Surrogate-model predictions

According to surrogate r²SCAN+rVV10, P4/nmm CaHI(001) on I-42d CuPN2(101) has a work per unit area to separate the interface into two free surfaces of 0.44 J/m².

According to surrogate r²SCAN+rVV10, Pmmn Cu₃Sn(021)/P2₁/m MoTe₂(001) has a work per unit area to separate the interface into two free surfaces of 0.71 J/m².

At the surrogate r²SCAN+rVV10 level, Fm3̄m Ir(100)/P2₁3 RhSi(111) shows a work per unit area to separate the interface into two free surfaces of 4.69 J/m².

According to surrogate r²SCAN+rVV10, P4₂/mnm RuO₂(100)/Pna2₁ BeSiN₂(010) (remark: this method failed a lab check: work of separation) has a work per unit area to separate the interface into two free surfaces of 1.99 J/m².

At the surrogate r²SCAN+rVV10 level, Fm-3m NiSi2(110) on Cmce P(010) (remark: this method failed a lab check: work of separation) shows a work per unit area to separate the interface into two free surfaces of 0.42 J/m².

According to surrogate r²SCAN+rVV10, Cmcm ZrSi(001) on Fm-3m Rh(100) has a work per unit area to separate the interface into two free surfaces of 4.9 J/m².

According to surrogate r²SCAN+rVV10, P6₃/mmc Ru(101̄0)/Fm3̄m HgF₂(100) (remark: this method failed a lab check: work of separation) has a work per unit area to separate the interface into two free surfaces of 2.52 J/m².

At the surrogate r²SCAN+rVV10 level, Fm3̄m AgCl(100)/Fd3̄m ZnGa₂O₄(100) shows a work per unit area to separate the interface into two free surfaces of 0.7 J/m².

According to surrogate r²SCAN+rVV10, Pd(001)/W-terminated WC(0001) (tungsten carbide type) (remark: this method has passed no lab check, and failed one on pairs that react) has a reversible work per unit area to separate the interface into two free surfaces of 5.46 J/m².

At the surrogate r²SCAN+rVV10 level, P4/nmm InBi(001)/F4̄3m BAs(110) (remark: this method failed a lab check: work of separation) shows a work per unit area to separate the interface into two free surfaces of 0.79 J/m².

At the surrogate r²SCAN+rVV10 level, R3̄m Sr₂NBr(101̄4)/I4̄2m Cu₂CdGeTe₄(110) shows a work per unit area to separate the interface into two free surfaces of 0.9 J/m².

At the surrogate r²SCAN+rVV10 level, P6₃/mmc Hf(101̄0)/I4₁/a CaZnF₄(101) (remark: this method failed a lab check: work of separation) shows a work per unit area to separate the interface into two free surfaces of 3.24 J/m².

According to surrogate r²SCAN+rVV10, R32 Ni₃S₂(101̄1)/P4/nmm ThOTe(001) (remark: this method failed a lab check: work of separation) has a work per unit area to separate the interface into two free surfaces of 0.88 J/m².

According to surrogate r²SCAN+rVV10, Im3̄m Li(110)/R3̄ MgTiO₃(0001) (remark: this method failed a lab check: work of separation) has a work per unit area to separate the interface into two free surfaces of 2.01 J/m².

At the surrogate r²SCAN+rVV10 level, Pbcn V2C(010) on P4/mmm MnPt(110) shows a work per unit area to separate the interface into two free surfaces of 3.95 J/m².

At the surrogate r²SCAN+rVV10 level, Pm3̄m Ni₃Si(100)/Fm3̄m Pt(100) shows a work per unit area to separate the interface into two free surfaces of 4.91 J/m².